Estimated by a model fitted to DFT

formula	space group	system	functional	migration barrier [eV]
HfSiO4	I41/amd	Te migration by the vacancy mechanism, zircon-type, on O's site, paired with a vacancy of O, charge 0	estimated r2SCAN	4.31
aluminium nitride (AlN)	-	V_N-mediated As_N diffusion, 3+ charge state	ML-predicted r2SCAN	3.29
TiO2	I41/amd	Y migration by the vacancy mechanism, anatase, on Ti's site, paired with a vacancy of Ti, charge -5	ML-r2SCAN	2.28
bixbyite scandium sesquioxide	-	interstitial copper (Cuᵢ) diffusion, 1+ charge state	ML-r2SCAN	0.83
HfZrO4	Pc	Cr migration by the interstitial mechanism, ordered ferroelectric, charge +2	ML-HSE06	2.29
diamond-cubic carbon	-	V_C-mediated Mg_C diffusion, 2- charge state	ML-predicted HSE06	8.01
cadmium(II) telluride (CdTe)	-	interstitial titanium (Tiᵢ) diffusion, 1+ charge state	surrogate HSE06	1.04
4H-carborundum	-	interstitial tin (Snᵢ) diffusion, 4+ charge state	ML-predicted HSE06	3.67
rutile germanium(IV) oxide	-	interstitial indium (Inᵢ) diffusion, 1+ charge state	ML-predicted r2SCAN	0.58
rhombohedral lithium metatantalate	-	interstitial sulfur (Sᵢ) diffusion, 2+ charge state	ML-HSE06	1.19
zinc monoxide (ZnO)	-	V_O-mediated Ga_O diffusion, 1+ charge state	ML-estimated r2SCAN	2.1
zinc-blende ZnS	-	V_Zn-mediated Si_Zn diffusion, 2- charge state	ML-predicted r2SCAN	1.67
fluorite-type cobalt disilicide	-	V_Si-mediated Pd_Si diffusion	estimated r2SCAN	1.74
gallium monophosphide (GaP)	-	interstitial barium (Baᵢ) diffusion, 2+ charge state	ML-estimated r2SCAN	1.38
magnesium monoxide (MgO)	-	V_Mg-mediated Y_Mg diffusion, 1- charge state	ML-predicted HSE06	2.79
ZrSiO4	I41/amd	Pd migration by the interstitial mechanism, zircon-type, charge +2	estimated HSE06	0.84
aluminium arsenide (AlAs)	-	interstitial tellurium (Teᵢ) diffusion, 2- charge state	surrogate HSE06	1.2
zinc telluride (ZnTe)	-	interstitial scandium (Scᵢ) diffusion, 3+ charge state	ML-predicted HSE06	1.19
wurtzite beryllium monoxide	-	interstitial titanium (Tiᵢ) diffusion, 4+ charge state	ML-predicted r2SCAN	2.29
zinc monoselenide (ZnSe)	-	interstitial beryllium (Beᵢ) diffusion, 2+ charge state	surrogate r2SCAN	0.69
BAs	F-43m	Cr migration by the interstitial mechanism, zinc-blende, charge +2	surrogate HSE06	2.07
hexagonal lanthanum sesquioxide	-	V_O-mediated Se_O diffusion, 2+ charge state	ML-estimated HSE06	1.86
fluorite-type nickel disilicide	-	V_Si-mediated Y_Si diffusion	ML-predicted r2SCAN	2